* TiSe5 in Cmcm: ML-r2SCAN+rVV10 predicted band gap 0.00 eV
* MnV2O7 in Pa-3: ML-r2SCAN+U+rVV10 predicted band gap 1.97 eV
* Ca8Hf2Cu4AgPt in R3m: ML-r²SCAN predicted band gap 0.00 eV
* (100) Ag2ZnSnTe4 surface in I-4: an ML model of the study of adsorption in HSE06+D4 (starting from r2SCAN+rVV10's structures) adsorption energy of O by HSE06+D4 1.25 eV
* tetragonal Mo5Si3(101) on cubic TlBr(110): ML-r2SCAN+rVV10 (remark: this method failed a lab check) work of separation 1.27 J/m²
* melt-quenched amorphous Ag19S47Se34: ML-r2SCAN+rVV10 (remark: a learned potential made the glass) Young's modulus 22.7 GPa
* β-(Al0.375Ga0.625)2O3/β-Al1.25In0.5Ga0.25O3 heterojunction, strained to β-Al0.75Ga1.25O3 (001): an ML model of a dielectric-dependent hybrid+SOC (remark: this method failed a lab check) electron barrier from the first layer into the second -0.28 eV
* RbBi2(SeO3)F5 in P1: ML-r²SCAN predicted band gap 4.18 eV
* Na6LaH3O9 in Pm: ML-r²SCAN static dielectric constant 9.6
* FrRbAg2Po2 in P-3m1: ML-r2SCAN+rVV10 hole mass 0.35 m_e
* BaSr3Zn4Ni3Te12Pt in P2_1/c: ML-r²SCAN formation energy -0.88 eV per atom
* amorphous Co31Hf28Ge23Ti18 oxide: ML-r2SCAN+rVV10 (remark: a learned potential made the glass) density 6.17 g/cm³
* (010) CaMg4Cu2 surface in Cmmm: ML-r²SCAN surface energy 0.78 J/m²
* Al4Zn3Sn2Te11 in Fmmm: ML-r2SCAN+rVV10 predicted band gap 0.72 eV
* Y5CoNi3Sn3As3 in Cc: ML-HSE06 predicted band gap 0.00 eV
* YBO2S in Cmc2_1, substitutional Sr on the Y site, growth conditions most conducive to defect formation: ML-r2SCAN with HSE06 band edges (remark: further charges may be stable) formation energy with Fermi level in mid gap 0.62 eV
* amorphous P69Si31 oxynitride with 56% N: ML-r2SCAN+rVV10 (remark: a learned potential made the glass) Young's modulus 140 GPa
* Zn0.3125Cd0.6875S0.0625Se0.9375/In0.1875Al0.25Ga0.5625As heterojunction, strained to InP (001): ML-HSE06+SOC (remark: this method failed a lab check) hole barrier from the first layer into the second -0.80 eV
* LiAgGe2Cl6 in Pa-3: ML-r2SCAN0 predicted band gap 5.88 eV
* rubidium niobate in P-31c, neutral O vacancy, O-rich: ML-r²SCAN formation energy 5.72 eV
* SrGe2S5 in Fd-3m: ML-r2SCAN+rVV10 formation energy -0.95 eV per atom
* AlAsSb (43.75% Sb)/ZnTe heterojunction, strained to InP (001): ML-HSE06+SOC (remark: this method failed a lab check) hole barrier from the first layer into the second -0.09 eV
* IrTl on amorphous ZrO2, with 7 O/nm² at the interface: ML-r²SCAN (remark: a learned potential made the glass) unrelaxed work of separation 1.97 J/m²
* Ba6Ga5 in Immm: ML-r²SCAN shear modulus 13.4 GPa